# Output of a DFT surrogate for known or invented materials (not first-principles results)

- rhombohedral Ga7Te10(01-12) on a rhombohedral Ba2BiSbO6(0001) substrate: ML-r²SCAN+rVV10 with HSE06 band edges barrier height for holes going from Ga7Te10 to Ba2BiSbO6 0.47 eV
- C13H22SSi2 [P-1], (100) surface: ML-r²SCAN+rVV10 surface energy per unit area 0.10 J/m2
- Sr2Nb6Al15In10Cu38 [R-3m, #166], (11-20) face: ML-RPBE ΔE_N (RPBE) -1.05 eV
- bcc cobalt metal, Nb at infinite dilution: ML-r2SCAN meta-GGA enthalpy of solution from the pure element 0.02 eV
- calcium indium carbide (CaIn2C2) [I4/mcm, #140], V(In): ML-HSE06 hybrid DFT (remark: further charges may be stable) (1+/0) donor level above the valence band 0.66 eV
- Bi2MoO6 [P-421m]: ML-r2SCAN meta-GGA ion-clamped dielectric constant 5.91
- YCu2 on AlSb(001): ML-r2SCAN meta-GGA interfacial energy -0.35 J/m2
- AlSb(001) contacted by TaN: ML-r2SCAN meta-GGA interfacial energy -0.82 J/m2